Approximate values from a learned model for real and hypothetical materials (not simulated directly).

Compound & Symmetry & Functional & Remark & Pressure derivative of the band gap [meV/GPa] \\
\hline
ZnN2F2 & P-3m1 & ML-r2SCAN+rVV10 & - & 53 \\
BaSm₂NiO₅ & No. 71 & ML-r2SCAN+U & 4f levels left out & -33 \\
(SF₃)(BF₄) (trifluorosulfonium tetrafluoroborate) & No. 146 & ML-DFT (r2SCAN) & - & -10 \\
HgBe3S4 & R3m & ML-DFT (r2SCAN) & - & -6 \\
Sc₂S₃ (scandium sesquisulfide) & No. 43 & ML-r2SCAN+rVV10 & - & -48 \\
Hf₃CrHg₃RuF₂₄ & No. 5 & ML-DFT (r2SCAN) & - & -10 \\
Ca₃Mn₂O₄I₂ & No. 86 & ML-DFT (r2SCAN) & - & -25 \\
SrCa₃(CO₃)₄ & No. 155 & ML-DFT (r2SCAN) & - & 27 \\
Sr₂MnF₇ & No. 14 & ML-r2SCAN+U & - & -8 \\
FeAg₃As₃S₇ & No. 62 & ML-DFT (r2SCAN) & - & -29 \\
SrCuScSe2S & Cmcm & ML-r2SCAN+rVV10 & - & -27 \\
Ta₂TeO₈ & No. 12 & ML-DFT (r2SCAN) & - & 23 \\